Estimated by a model fitted to DFT

When the NbAs(103)/YbSi₂(112̄1) interface is calculated with ML-predicted r2SCAN+rVV10, the work of separation is 1.68 J/m².
When the NbGe₂(101̄0)/β-W(100) interface is calculated with ML-predicted r2SCAN+rVV10, the work of separation is 4.81 J/m².
When Fe(110) on top of B-terminated MgB₂(101̄4) is calculated with ML-predicted r2SCAN+rVV10 (remark: this method has passed no lab check, and failed one on pairs that react), the work of separation is 3.24 J/m².
We ran ML-predicted r2SCAN+rVV10 on the Ta(110)/NbRh₃(111) interface and found that its work of separation is 5.35 J/m².
We ran ML-predicted r2SCAN+rVV10 on the TaO₂(110)/Ti₂Se(010) interface and found that its work of separation is 2.09 J/m².
When Fm-3m HgF2(110) on R-3m AgInO2(01-12) is calculated with ML-predicted r2SCAN+rVV10, the work of separation is 1.21 J/m².
When the LiPd(101̄0)/CaTi₂O₄(021) interface is calculated with ML-predicted r2SCAN+rVV10, the work of separation is 3.11 J/m².
When the Cu(111)/AlGaN₂(110) [wurtzite (10-10)] interface is calculated with ML-predicted r2SCAN+rVV10 (remark: this method failed a lab check: work of separation), the work of separation is 2 J/m².
We ran ML-predicted r2SCAN+rVV10 on Cu(111) on MgB-ended MgB2(10−14) (aluminium diboride structure) (remark: this method has passed no lab check, and failed one on pairs that react) and found that its work of separation is 2.58 J/m².
When Fm-3m LaH2(111) on Pm-3m BaZrO3(100) is calculated with ML-predicted r2SCAN+rVV10 (remark: this method failed a lab check: work of separation), the work of separation is 0.99 J/m².
When the Y₄C₅(110)/CeO₂(111) interface is calculated with ML-predicted r2SCAN+rVV10 (remark: this method failed a lab check: work of separation), the work of separation is 2.41 J/m².
When the Cu(110)/Sr₃SiO(100) interface is calculated with ML-predicted r2SCAN+rVV10 (remark: this method failed a lab check: work of separation), the work of separation is 1.52 J/m².
We ran ML-predicted r2SCAN+rVV10 on the Os(0001)/ZnCl₂(110) interface (remark: this method failed a lab check: work of separation) and found that its work of separation is 0.83 J/m².
We ran ML-predicted r2SCAN+rVV10 on Ce(001) on top of YB₂(101̄1) (remark: this method has passed no lab check, and failed one on pairs that react) and found that its work of separation is 2.53 J/m².
We ran ML-predicted r2SCAN+rVV10 on the ZnAl₂O₄(100)/NdOCl(001) interface and found that its work of separation is 1.64 J/m².
We ran ML-predicted r2SCAN+rVV10 on the Ag(110)/Bi₂MgO₆(110) interface (remark: this method failed a lab check: work of separation) and found that its work of separation is 2.11 J/m².
We ran ML-predicted r2SCAN+rVV10 on the CdCl₂(0001)/Te(101̄0) interface and found that its work of separation is 0.18 J/m².
We ran ML-predicted r2SCAN+rVV10 on Pnma Pt2Ge3(100) on Fm-3m Co2FeGa(111) and found that its work of separation is 4.17 J/m².
When the ScPt(111)/NiMnSb(111) interface is calculated with ML-predicted r2SCAN+rVV10, the work of separation is 3.11 J/m².
When the BaSe(100)/CaGeN₂(001) interface is calculated with ML-predicted r2SCAN+rVV10, the work of separation is 0.77 J/m².
When the CrB₄(101)/Cu₃NbSe₄(110) interface is calculated with ML-predicted r2SCAN+rVV10 (remark: this method failed a lab check: work of separation), the work of separation is 1.18 J/m².
We ran ML-predicted r2SCAN+rVV10 on the Y₂C(0001)/Fe₃Al(111) interface and found that its work of separation is 2.65 J/m².
When the SrS(100)/AgAlSe₂(101) interface is calculated with ML-predicted r2SCAN+rVV10, the work of separation is 0.59 J/m².
We ran ML-predicted r2SCAN+rVV10 on the FeNi(100)/MoGe₂(001) interface and found that its work of separation is 3.65 J/m².